# Output of a DFT surrogate

ML-DFT-r2SCAN run on Rh3Ag in Cmmm finished: spectral width of the hyperbolic regime = 0.00 eV
ML-DFT-r2SCAN run on Ir3 Pt1 in R-3m, No. 166 finished: spectral width of the hyperbolic regime = 0.00 eV
ML-DFT-r2SCAN run on Ag9 Nb5 Y3 in P-62m, No. 189 finished: spectral width of the hyperbolic regime = 0.00 eV
ML-DFT-r2SCAN run on Au2 Bi1 Ca8 in C2/m, No. 12 finished: spectral width of the hyperbolic regime = 0.00 eV